Machine-learning estimates, not calculations

anatase TiO2, Fe replacing a Ti atom next to N replacing an O atom by surrogate HSE06 => energy gain upon Fe_Ti(-1) + N_O(+7) → Fe_Ti–N_O(+6) 1.02 eV
rhombohedral LaAlO3, substitutional Cd on the Al sublattice paired with a Nb atom occupying a La site by ML-estimated HSE06 => binding energy evaluated at the valence band's top 0.19 eV
alpha-Al2O3, complex of a vacant O site and an Al interstitial by estimated HSE06 => energy released by the reaction v_O(0) + Al_i(+1) → v_O–Al_i(+1) 2.9 eV
monoclinic ZrO2, complex of chlorine substituting for oxygen and a W_Zr substitution by ML-HSE06 => binding energy (positive if they attract) (Cl_O(-1) + W_Zr(-1) + e⁻ → Cl_O–W_Zr(-3)) 1.05 eV
rutile GeO2 (space group P42/mnm), Br_O-C_O pair by ML-HSE06 => energy lowering upon pairing, Br_O(+1) + C_O(+2) → Br_O–C_O(+3) 0.12 eV
diamond-cubic Ge (space group Fd-3m), interstitial Ni atom and an extra F atom between lattice sites on neighbouring sites by estimated HSE06 => complex binding energy, F_i(+1) + Ni_i(0) → F_i–Ni_i(+1) 0.21 eV
monoclinic HfO2 (space group P21/c), nearest-neighbour pair of an interstitial N atom and the Hf vacancy by estimated HSE06 => fixed-charge binding energy (q = +1) 4.51 eV
cubic Y2O3, vacancy of O next to interstitial K by estimated HSE06 => binding energy of the pair in charge state +1 0.49 eV
wurtzite GaN, single P atom replacing Ga paired with substitutional Ti on the Ga site at nearest-neighbour distance by estimated HSE06 => binding energy (positive if they attract) (P_Ga(0) + Ti_Ga(0) → P_Ga–Ti_Ga(0)) 0.56 eV
2H-MoS2 (space group P63/mmc), first-neighbour pair formed by a single C atom replacing Mo and Al on the Mo sublattice by ML-HSE06 => energy lowering upon pairing, Al_Mo(-1) + C_Mo(-1) → Al_Mo–C_Mo(-2) 0.54 eV
α-quartz SiO2 (space group P3221), Li_Si-Na_i pair by surrogate HSE06 => binding energy (positive if they attract) (Fermi level at mid-gap) 3.26 eV
beta-Ga2O3 (space group C2/m), Cl_O-Si_O pair by ML-estimated HSE06 => stabilization energy of the pair in Cl_O(+1) + Si_O(-2) → Cl_O–Si_O(-1) 1.06 eV
bixbyite In2O3, single K interstitial with Ti at a site normally held by In as its nearest neighbour by surrogate HSE06 => neutral binding energy -0.19 eV
zinc-blende ZnS, complex of substitutional Y on the Zn site and the S monovacancy at nearest-neighbour separation by ML-predicted HSE06 => binding energy (positive if they attract) (Y_Zn(+1) + v_S(-1) → Y_Zn–v_S(0)) 1.54 eV
bulk 2H-WSe2, nearest-neighbor pair of a P_Se substitution and substitutional beryllium on the tungsten sublattice by ML-estimated HSE06 => binding energy (positive if they attract) (Be_W(0) + P_Se(0) + h⁺ → Be_W–P_Se(+1)) 0.79 eV
diamond cubic Si, Pd_Si-Cu_i pair by surrogate HSE06 => energy gain upon Pd_Si(-1) + Cu_i(+1) → Pd_Si–Cu_i(0) 0.87 eV
zinc-blende InP (space group F-43m), Mo_In-Se_P complex by ML-estimated HSE06 => binding energy for E_F pinned at the conduction band's bottom 0.69 eV
orthorhombic Si2N2O, complex of aluminum substituting for silicon and a Na_i interstitial by ML-estimated HSE06 => defect-pair binding energy for Al_Si(0) + Na_i(+1) → Al_Si–Na_i(+1) 0.39 eV
wurtzite ZnO, indium substituting for zinc next to strontium on the zinc site by surrogate HSE06 => binding energy of the complex formed via In_Zn(+1) + Sr_Zn(0) → In_Zn–Sr_Zn(+1) -0.03 eV
HfZrO4 (space group Pc), B occupying one Hf site paired with Ba occupying one Zr site at nearest-neighbour distance, an ordered alloy by estimated HSE06 => pair binding energy for a Fermi level at the host's own trapped hole's level 1.55 eV
ceria (CeO2) (space group Fm-3m), Ti occupying one Ce site and one C atom in an interstitial position side by side by surrogate HSE06 => binding energy (positive if they attract) (between neutral defects) 1.53 eV
wurtzite AlN, complex of K substituting for Al and substitutional Ba on the Al site at nearest-neighbour separation by ML-estimated HSE06 => complex binding energy, Ba_Al(0) + K_Al(0) → Ba_Al–K_Al(0) 1.26 eV
rutile SnO2, Lu_Sn-Sc_Sn complex by ML-HSE06 => stabilization energy of the pair in Lu_Sn(0) + Sc_Sn(+1) → Lu_Sn–Sc_Sn(+1) 1.14 eV
bromellite (BeO), Cu on Be's site next to Si on Be's site by ML-HSE06 => binding energy of the complex formed via Cu_Be(-1) + Si_Be(-2) → Cu_Be–Si_Be(-3) -0.09 eV